# Estimates from a network trained on simulations for known or invented materials (not calculations)

According to ML-r2SCAN meta-GGA, IrLa4Zn (F-43m) has a plasma frequency of 1.6 eV.
At the ML-r2SCAN meta-GGA level, ScAlZnF₈ (I-4, #82) shows an εs of 7.